Surrogate-model predictions

Crystal & Theory & Remark & Result \\
\hline
Ni$_2$In$_3$(01-11)/HoTe(100) interface & ML-estimated r²SCAN+rVV10 & - & separation work 1.3 J m-2 \\
Fm-3m Ir(100) on Fm-3m SnF3(100) & ML-estimated r²SCAN+rVV10 & this method failed a lab check: work of separation & separation work 0.7 J m-2 \\
CoPt(001)/V$_8$N(110) interface & ML-estimated r²SCAN+rVV10 & - & separation work 5.2 J m-2 \\
VRh$_3$(111)/HgF$_2$(100) interface & ML-estimated r²SCAN+rVV10 & this method failed a lab check: work of separation & separation work 2.7 J m-2 \\
KErS$_2$(10-14)/BiInO$_3$(110) interface & ML-estimated r²SCAN+rVV10 & - & separation work 0.8 J m-2 \\
cubic TaN(100)/LiZn(100) interface & ML-estimated r²SCAN+rVV10 & - & separation work 2.1 J m-2 \\
MnGa(001)/Sr(0001) interface & ML-estimated r²SCAN+rVV10 & - & separation work 2 J m-2 \\
Tm(10-11)/V$_3$Sb(111) interface & ML-estimated r²SCAN+rVV10 & - & separation work 3.2 J m-2 \\
V(110) on ZrN(110) (rock salt structure) & ML-estimated r²SCAN+rVV10 & this method has passed no lab check, and failed one on pairs that react & ideal work of separation (W$_{sep}$) 4.2 J m-2 \\
P63/mmc WS2(0001) on Fm-3m K2Se(111) & ML-estimated r²SCAN+rVV10 & - & separation work 0.3 J m-2 \\
CuAl(001)/InTe(100) interface & ML-estimated r²SCAN+rVV10 & - & separation work 1.3 J m-2 \\
Fd-3m ZrMo2(110) on Pnma NdRhO3(100) & ML-estimated r²SCAN+rVV10 & this method failed a lab check: work of separation & separation work 5.1 J m-2 \\
Pm-3m CuAu3(111) on Pm-3m YAg(110) & ML-estimated r²SCAN+rVV10 & - & separation work 2.9 J m-2 \\
R-3m Ti5Al2C3(0001) on R-3m RbTmS2(0001) & ML-estimated r²SCAN+rVV10 & this method failed a lab check: work of separation & separation work 0.3 J m-2 \\
Co$_2$MnGa(100)/SrMoO$_4$(001) interface & ML-estimated r²SCAN+rVV10 & this method failed a lab check: work of separation & separation work 1.6 J m-2 \\
Au(100)/Bi$_2$TeO$_5$(100) interface & ML-estimated r²SCAN+rVV10 & this method failed a lab check: work of separation & separation work 0.6 J m-2 \\